Estimated by a model fitted to DFT

4H-SiC, N_{C}-Na_{i} associate | ML-estimated HSE06 (remark: shallow levels aren't counted) | transition level below conduction band (+2/0) 0.48 eV
baddeleyite-type HfO2, Nb_{Hf}-Ti_{Hf} associate | surrogate HSE06 | binding energy (positive if they attract) (Fermi level at the host's own trapped hole's level) -0.1 eV
α-Al2O3 in R-3c, Fe_{Al}-Cu_{i} associate | ML-estimated HSE06 (remark: shallow levels aren't counted) | transition level above valence band (+3/+2) 0.57 eV